Approximate values from a learned model for real and hypothetical materials (not first-principles results).

Calculations on a neutral O vacancy in RbBaScWO6 [F-43m] (O-rich) with ML-r2SCAN meta-GGA yield a formation enthalpy of 6.02 eV.
With ML-r2SCAN+rVV10, we obtain for a neutral Mo-site vacancy (V(Mo)) in Mo3Li2Te4 [P-1, No. 2] (Mo-rich) a formation enthalpy of 2.30 eV.
With ML-r2SCAN meta-GGA, we obtain for a neutral C-site vacancy (V(C)) in Ti2HfC [Cmmm, No. 65] (C-rich) a formation enthalpy of 3.06 eV.
Calculations on a neutral Mg vacancy in MgHgPtO4 [Imma] (Mg-rich) with ML-r2SCAN meta-GGA yield a formation enthalpy of 7.63 eV.
Calculations on a neutral O-site vacancy (V(O)) in AlInO3 [I4/mcm, No. 140] (O-rich) with ML-r2SCAN meta-GGA yield a formation enthalpy of 4.91 eV.
Calculations on a neutral N vacancy in LaTiGe4N7 [P-1] (N-rich) with ML-r2SCAN meta-GGA yield a formation enthalpy of 1.69 eV.
Calculations on a neutral vanadium-site vacancy (v(V)) in GaIrV6 [Pm-3, No. 200] (V-rich) with ML-r2SCAN meta-GGA yield a formation enthalpy of 2.86 eV.
With ML-r2SCAN meta-GGA, we obtain for a neutral As-site vacancy (v(As)) in IrV6As [Pm-3, No. 200] (As-rich) a formation enthalpy of 4.52 eV.
Calculations on a neutral Ta-site vacancy (V(Ta)) in Pb3Ta3Hf3YO21 [Pnma, No. 62] (Ta-rich) with ML-r2SCAN meta-GGA yield a formation enthalpy of 15.49 eV.
With ML-r2SCAN meta-GGA, we obtain for a neutral Mg-site vacancy (V(Mg)) in Ir2MgY2 [P4/mbm, No. 127] (Mg-rich) a formation enthalpy of 2.00 eV.
Calculations on a neutral Te-site vacancy (V(Te)) in HgLiTe2 [R-3m, No. 166] (Te-rich) with ML-r2SCAN+rVV10 yield a formation enthalpy of 0.26 eV.
With ML-r2SCAN meta-GGA, we obtain for a neutral Y-site vacancy (V(Y)) in YMg2B4Pd2Rh5 [P4/mbm, No. 127] (Y-rich) a formation enthalpy of 4.15 eV.
With ML-r2SCAN meta-GGA, we obtain for a neutral Sr-site vacancy (V(Sr)) in Sr9As8P4Pd4Rh8 [P-6m2, No. 187] (Sr-rich) a formation enthalpy of 3.87 eV.
Calculations on a neutral Cu-site vacancy (V(Cu)) in CuCsS [P6_3/mmc, No. 194] (Cu-rich) with ML-r2SCAN+rVV10 yield a formation enthalpy of -0.26 eV.
Calculations on a neutral Be-site vacancy (V(Be)) in Sn2HgBeP4 [I-4, No. 82] (Be-rich) with ML-r2SCAN meta-GGA yield a formation enthalpy of 2.83 eV.
With ML-r2SCAN+rVV10, we obtain for a neutral Dy vacancy in K4Dy3Y2InTe10 [R-3m] (Dy-rich) a formation enthalpy of 5.24 eV.